Machine-learning estimates, not calculations

With surrogate r2SCAN+rVV10, we obtain for Li2O (111) (antifluorite type) covered by Ti (0001) (remark: this method failed a lab check: a work of adhesion's change between two substrates) an ideal work of separation (W_sep) of 1.07 J/m2.
Calculations on P63/mmc RhTe(10-11) on P63/mcm Hf5Si3(0001) with surrogate r2SCAN+rVV10 yield a separation work of 3.75 J/m2.
With surrogate r2SCAN+rVV10, we obtain for the CrB-type NiB (010)/α2-Ti3Al (0001) interface a separation work of 3.96 J/m2.
Calculations on the L12 ScRh3 (111)/cubic RhSi (111) interface with surrogate r2SCAN+rVV10 yield a separation work of 3.98 J/m2.
Calculations on the hexagonal Ta4AlC3 (0001)/L10 MnPt (101) interface with surrogate r2SCAN+rVV10 yield a separation work of 4.37 J/m2.
With surrogate r2SCAN+rVV10, we obtain for the hexagonal NiSb (10-11)/rock-salt LiF (100) interface (remark: this method failed a lab check: work of separation) a separation work of 0.59 J/m2.
With surrogate r2SCAN+rVV10, we obtain for the orthorhombic Ir2Si (100)/tetragonal NbPd3 (101) interface a separation work of 5.63 J/m2.
Calculations on the orthorhombic RuB2 (110)/cubic BaMoO3 (100) interface with surrogate r2SCAN+rVV10 yield a separation work of 2.15 J/m2.
Calculations on the cubic BaMoO3 (100)/tetragonal Ti2N (110) interface with surrogate r2SCAN+rVV10 yield a separation work of 4.11 J/m2.
With surrogate r2SCAN+rVV10, we obtain for the CsCl-type SmRh (111)/trigonal Sc2C (0001) interface a separation work of 2.76 J/m2.
Calculations on the cubic NiAl (110)/rhombohedral AlF3 (01-12) interface with surrogate r2SCAN+rVV10 (remark: this method failed a lab check: work of separation) yield a separation work of 0.38 J/m2.
Calculations on the cubic Fe (110)/β′-NbRu (111) interface with surrogate r2SCAN+rVV10 yield a separation work of 4.51 J/m2.
Calculations on the cubic Ge (110)/rhombohedral NaLuS2 (10-14) interface with surrogate r2SCAN+rVV10 yield a separation work of 0.52 J/m2.
With surrogate r2SCAN+rVV10, we obtain for the hexagonal LaCu2 (10-11)/cubic BaSnO3 (110) interface (remark: this method failed a lab check: work of separation) a separation work of 2.45 J/m2.
With surrogate r2SCAN+rVV10, we obtain for the fcc Ni (111)/monoclinic SrSiO3 (10-1) interface (remark: this method failed a lab check: work of separation) a separation work of 0.8 J/m2.
Calculations on the tetragonal TiH2 (101)/orthorhombic CrSBr (001) interface with surrogate r2SCAN+rVV10 (remark: this method failed a lab check: work of separation) yield a separation work of 0.25 J/m2.
Calculations on NiGe (011) (MnP type) covered by Be (0001) with surrogate r2SCAN+rVV10 (remark: this method has passed no lab check, and failed one on pairs that react) yield an ideal work of separation (W_sep) of 2.03 J/m2.
Calculations on the cubic GaN (110)/cubic La2Hf2O7 (110) interface with surrogate r2SCAN+rVV10 yield a separation work of 0.81 J/m2.
Calculations on the rutile RuO2 (100)/hexagonal TiSe (10-10) interface with surrogate r2SCAN+rVV10 yield a separation work of 2.96 J/m2.
Calculations on the TiSi2 (010) [Cmcm]/α-MoB (001) interface with surrogate r2SCAN+rVV10 yield a separation work of 4.18 J/m2.
With surrogate r2SCAN+rVV10, we obtain for the γ′-Cu3Al (021)/trigonal ZrTe2 (0001) interface a separation work of 0.8 J/m2.
With surrogate r2SCAN+rVV10, we obtain for the hexagonal YCu5 (11-21)/orthorhombic IrSi (101) interface a separation work of 3.18 J/m2.
Calculations on the monoclinic MgWO4 (110)/monoclinic BaBiO3 (10-1) interface with surrogate r2SCAN+rVV10 yield a separation work of 1.14 J/m2.
Calculations on the L12 VIr3 (100)/tetragonal ZnGeP2 (100) interface with surrogate r2SCAN+rVV10 (remark: this method failed a lab check: work of separation) yield a separation work of 3.55 J/m2.